Neural-network predictions (not simulated directly).

[ML-HSE06 hybrid DFT] InTiNbO6 in P-31c: predicted band gap = 4.16 eV
[ML-HSE06 hybrid DFT] ZnCuRu2Y4 in R-3m, rhombohedral: predicted band gap = 0.00 eV
[ML-HSE06 hybrid DFT] Zn4PS2I in Pbca, orthorhombic: predicted band gap = 2.89 eV
[ML-HSEsol] RhAl7Ni8Te16 in I-4, tetragonal: predicted band gap = 0.42 eV
[ML-PBE0] Ca8MgCd3Te12 in P-3m1: predicted band gap = 2.54 eV
[ML-G0W0 with spin-orbit coupling] Rb2YSbSe2Te2 in R-3m: predicted band gap = 1.51 eV
[ML-DD-RSH-CAM with spin-orbit coupling] GeSbSe4 in P-1: predicted band gap = 1.63 eV
[ML-GW (G0W0 from r²SCAN)] Zr3Pb7O20 in Cmmm, orthorhombic: predicted band gap = 1.80 eV
[ML-HSE06 hybrid DFT] Ta2FeO5N in Cmmm, orthorhombic: predicted band gap = 2.69 eV
[ML-HSE06 hybrid DFT] GaAs2Ir in Cmmm, orthorhombic: predicted band gap = 0.00 eV
[ML-HSE06 hybrid DFT] ordered K2Sn0.5Ge0.5O2 in P-1, triclinic: predicted band gap = 2.56 eV
[ML-HSE06 hybrid DFT] InCsS3 in Cc, monoclinic: predicted band gap = 3.15 eV
[ML-HSE06 hybrid DFT] Mn2Ti2FO8 in C2/m: predicted band gap = 1.21 eV
[ML-HSE06 hybrid DFT] Pt3Mg2O8 in R-3m, rhombohedral: predicted band gap = 3.20 eV
[ML-HSE06 hybrid DFT] MgZnCd6S8 in P4322: predicted band gap = 2.36 eV
[ML-HSE06 hybrid DFT] K2HfBr4F2 in R-3m: predicted band gap = 4.69 eV
[ML-HSE06 hybrid DFT] MnNbSnSbTe5 in Pbcm: predicted band gap = 0.27 eV
[ML-HSE06 hybrid DFT] CsK3Ba2Ru3O12 in P3121: predicted band gap = 2.29 eV
[ML-GW (G0W0 from r²SCAN)] ordered Hf0.5Ti0.5SiO4 in Fdd2, orthorhombic: predicted band gap = 5.70 eV
[ML-HSE06 hybrid DFT] Pu4Y2O11 in P-1, triclinic: predicted band gap = 2.59 eV
[ML-DD-r²SCANH with spin-orbit coupling] SnAg2Te2 in Pm, monoclinic: predicted band gap = 0.55 eV
[ML-HSE06 hybrid DFT] Mo2Ga2TeO9 in P2_1/c, monoclinic: predicted band gap = 2.88 eV
[ML-HSE06 hybrid DFT] ScMgCsI6 in P312, trigonal: predicted band gap = 3.44 eV
[ML-HSE06 hybrid DFT] CoFeIn2AlO7 in P63mc: predicted band gap = 2.40 eV
[ML-G0W0 with spin-orbit coupling] dicalcium diarsenate in C2/m, monoclinic: predicted band gap = 7.04 eV
[ML-HSE06 hybrid DFT] Gd2Y2HO4TeCl in I-4m2: predicted band gap = 2.23 eV
[ML-HSE06 hybrid DFT] Ni8GdSr6LaO16 in Pm, monoclinic: predicted band gap = 1.46 eV
[ML-HSE06 hybrid DFT] AlKSi2O6 in C2/c, monoclinic: predicted band gap = 7.13 eV
[ML-HSE06 hybrid DFT] Ti2EuSrN4 in Pmm2, orthorhombic: predicted band gap = 0.28 eV
[ML-HSE06 hybrid DFT] Cs2KIn3Se6O24 in Cc: predicted band gap = 4.84 eV
[ML-HSE06 hybrid DFT] CdCu2SiSe3S in Cm, monoclinic: predicted band gap = 1.70 eV
[ML-HSE06 hybrid DFT] Sc2Ni5O8 in Cmmm, orthorhombic: predicted band gap = 4.43 eV